These calculated values have been blurred a little, so none is exact.

With the approximate HSE06 functional, the segregation energy from bulk In$_{0.5}$Al$_{0.5}$P for In$_{0.5}$Al$_{0.5}$P on (001) In$_{0.5}$Ga$_{0.5}$P with S substitution for P at the interface (1.55×10¹⁴/cm²) works out to about -0.03 eV.
Evaluating the segregation energy from bulk Al$_{0.5}$Ga$_{0.5}$As for boron sitting on aluminum or gallium sites where the Al$_{0.5}$Ga$_{0.5}$As layer meets the underlying GaAs(001) (1.56×10¹⁴/cm²) with approximate r2SCAN gives 0.0 eV.
According to approximate HSE06, the segregation energy from bulk Al$_{0.25}$Ga$_{0.75}$N for scandium sitting on aluminum or gallium sites where the Al$_{0.25}$Ga$_{0.75}$N layer meets the underlying GaN(0001) (2.85×10¹⁴/cm²) equals about 0.02 eV.
The approximate r2SCAN number for the segregation energy from bulk AlN of indium sitting on aluminum or gallium sites where the AlN layer meets the underlying GaN(0001) (2.85×10¹⁴/cm²) is about 0.0 eV.
Going by approximate r2SCAN, the segregation energy from bulk Si for a substitutional Bi impurity (Ge or Si site) at the Si$_{0.5}$Ge$_{0.5}$-on-Si(001) interface (1.69×10¹⁴/cm²) (remark: the alloy is an ordered stand-in) should be 0.00 eV.
As for scandium sitting on aluminum or gallium sites where the Al$_{0.5}$Ga$_{0.5}$As layer meets the underlying GaAs(001) (1.56×10¹⁴/cm²), the segregation energy from bulk GaAs with approximate HSE06 comes out at about -0.1 eV.
The predicted segregation energy from bulk Si$_{0.75}$Ge$_{0.25}$ for Na in an interfacial interstitial site of the Si-on-Si$_{0.75}$Ge$_{0.25}$(001) heterostructure (1.66×10¹⁴/cm²) (remark: the alloy is an ordered stand-in), using approximate r2SCAN, is about 0.08 eV.
If you need the segregation energy from bulk Si for arsenic occupying germanium or silicon sites at the interface of silicon grown on (001)-oriented Si$_{0.75}$Ge$_{0.25}$ (1.66×10¹⁴/cm²) (remark: the alloy is an ordered stand-in), approximate HSE06 gives 0.0 eV.
Modelling O in an interfacial interstitial site of the Si$_{0.5}$Ge$_{0.5}$/Si(001) heterostructure (1.69×10¹⁴/cm²) (remark: the alloy is an ordered stand-in) with approximate r2SCAN, one finds that the segregation energy from bulk Si$_{0.5}$Ge$_{0.5}$ is 0.0 eV.
With the approximate r2SCAN functional, the segregation energy from bulk Ge for Be incorporated on Ge or Si sites at the boundary between the Ge layer and the underlying Si(001) (1.69×10¹⁴/cm²) works out to 0.20 eV.
Using approximate r2SCAN, we find that the segregation energy from bulk In$_{0.5}$Ga$_{0.5}$P for In$_{0.5}$Al$_{0.5}$P on (001) In$_{0.5}$Ga$_{0.5}$P with As substitution for P at the interface (1.55×10¹⁴/cm²) is about 0.03 eV.
Next is Cu as an interstitial at the interface of AlN on GaN(0001) (2.85×10¹⁴ per cm²), where approximate r2SCAN puts the segregation energy from bulk AlN at about -0.54 eV.
For the segregation energy from bulk Si$_{0.5}$Ge$_{0.5}$ of a substitutional In impurity (Ge or Si site) at the Si$_{0.5}$Ge$_{0.5}$-on-Si(110) interface (0.6×10¹⁴/cm²) (remark: the alloy is an ordered stand-in), approximate r2SCAN yields about -0.01 eV.
If you need the segregation energy from bulk In$_{0.5}$Al$_{0.5}$As for bismuth sitting on arsenic or phosphorus sites where the In$_{0.5}$Al$_{0.5}$As layer meets the underlying InP(001) (1.43×10¹⁴/cm²), approximate r2SCAN gives about -0.1 eV.
In approximate r2SCAN, the segregation energy from bulk Si$_{0.5}$Ge$_{0.5}$ associated with Sn in place of Ge or Si at the interface of Si0.5Ge0.5 on Si(110) (0.6×10¹⁴ per cm²) (remark: the alloy is an ordered stand-in) is about -0.03 eV.
